ML-DFT-r2SCAN gives CoRuAlSi (space group F-43m) an unscreened plasma frequency of 4.27 eV. ML-DFT-r2SCAN gives Mg$_{2}$Sc$_{4}$Mn$_{5}$Al$_{7}$ (space group I$\bar{4}$m2, #119) an unscreened plasma frequency of 1.99 eV. ML-DFT-r2SCAN predicts that La2Pt6CuB (space group R-3m) has an unscreened plasma frequency of 3.29 eV. ML-DFT-r2SCAN predicts that HfPdPtCu (space group I$\bar{4}$m2, #119) has an unscreened plasma frequency of 4.98 eV.